Estimates, from a fitted model

For each compound: ML-estimated static dielectric constant; ML-estimated formation energy [eV/atom]; ML-estimated atomic volume Ω [Å^3]; ML-estimated Debye temperature [kelvin]; ML-estimated thermal conductivity κ [W/(m K)]
YZn3N3, 19.5 -0.69 12.42 497 5.8
ordered SrBr1.2Cl0.8, 7.9 -2.7 30.1 200 1.17
Ag8CeO6, 13.6 -0.8 15.19 196 0.94
Ba2La0.036NbNi0.01In0.99Se6.05, 23.0 -1.4 28.0 196 0.475
Ba0.4Sr1.6InNbCr0.02O6.06, 27.6 -2.9 13.56 458 2.23
BaSr4Nb4O15, 53 -3.2 13.64 420 1.29
Y0.49Yb0.51AsO4, 9.8 -2.6 12.89 446 5.8
Rb1.96Na0.04Co3O4, 9.7 -1.4 16.29 262 2.44
Ba3LiAl6HS13, 9.5 -1.6 23.2 280 1.15
SrMg2As2, 12.9 -1.1 25.0 346 5.8
K2Cd3H2I8S (Cm), 7.6 -0.8 34.4 117 0.441
MoY2S4, 15.0 -1.8 21.9 318 2.00
ZnGaSiO4(OH), 7.7 -2.3 10.54 503 4.14
Y3Tm2Ta3Ti5O25, 22.2 -3.5 11.79 468 1.86
GdTiSbO6, 20.1 -2.9 12.63 461 4.54
TiTl9HgB3O12, 19.8 -1.5 18.20 168 0.78
SeI, 7.5 0.02 35.6 116 0.96
Rb8TeP8H10O32, 5.5 -2.1 14.24 287 1.10
V1.5Ba3Ta0.5MgO9 (P-3m1), 18.1 -3.1 13.87 422 2.29
BaSrZnSeO6, 14.0 -2.2 13.17 392 1.71
NaSbBr4O12, 8.2 -0.35 15.70 231 1.34
Na2TeO6H4, 7.1 -1.4 10.55 387 1.59
HClO3, 5.0 -0.28 12.85 239 1.63
Ba2In0.9Ni0.1NbMo0.02O6.06, 30.5 -2.9 14.06 450 3.06